A fitted model's guesses for known or invented materials (not simulated directly).

With ML-RPBE, we obtain for the (0001) surface of Al3ReY2 [P63/mmc] an energy of adsorption of OH (GGA-RPBE) of -1.53 eV.